Estimates, from a fitted model

For each compound: ML-estimated formation enthalpy [eV/at.]; ML-estimated volume per atom [Å³/atom]
PuSiO4, -3.34, 12.4
Co2 Th1, -0.25, 16.5
Ag4 F10 Pa1, -2.27, 14.5
Np1 O1 [Fm3̄m], -2.76, 14.9
Gd6 O12 U1, -3.76, 14.8
Ba1 Pu1 Te3, -1.56, 35
Hf2 Mn6 Th1, -0.21, 16.3
uranium dialuminide, -0.31, 19.9
K2 Np3 Pb4 Pt12, -0.57, 20
Ac₂O₂.₄Se₀.₆, -3.62, 21
Cs1 Np1 O3, -3.04, 17.3
Ge1 H4 O10 U2, -2.24, 12.8
Al9 Ni3 U1, -0.46, 15.7
Cl6 Li1 Pu1 Rb2, -2.34, 29